Rough figures, taken from calculations and perturbed at random.

Within approximate HSE06, the metastable transition level below conduction band (+3/+2) for N on O's site next to interstitial H in HfSiO4 (I41/amd) comes to 7.5 eV.
Question: For F substituting for O complexed with F substituting for O in HZO (HfZrO4) (Pc, no. 7, chemically ordered alloy), what is the metastable transition level below conduction band (+2/+1) in approximate HSE06? Answer: 0.50 eV.
The value we adopt for the approximate HSE06 metastable transition level below conduction band (-1/-2) of Ag substituting for Cd complexed with Na substituting for Cd in zinc-blende cadmium telluride is about 0.57 eV.
If you need the metastable transition level below conduction band (+6/+5) for C substituting for O complexed with C substituting for O in HZO (HfZrO4) (Pc, no. 7, chemically ordered alloy) (remark: the host may rearrange around C_O–C_O(+6); C_O–C_O(+6) may not be converged; a level of C_O–C_O may be missing), approximate HSE06 gives 2.95 eV.
With approximate HSE06, the metastable transition level below conduction band (+1/0) for Al substituting for Ga complexed with F at an interstitial site in alpha-gallium nitride (remark: Al_Ga–F_i can rearrange into a lower defect) is about 3.0 eV.
Next is C on O's site next to Mg on Hf's site in HfZrO4 (Pc, an ordered alloy), where approximate HSE06 puts the metastable transition level below conduction band (+1/0) at 1.6 eV.
The metastable transition level below conduction band (+1/0) obtained with approximate HSE06 for F substituting for O complexed with In substituting for Zn in wurtzite zinc oxide (P63mc, no. 186) is about -0.10 eV.
The approximate HSE06 metastable transition level below conduction band (0/-1) for the Ge vacancy complexed with F at an interstitial site in zinc-blende SiGe (chemically ordered alloy) (remark: v_Ge–F_i(0) can rearrange into a lower defect; v_Ge–F_i can rearrange into a lower defect) is 0.6 eV.
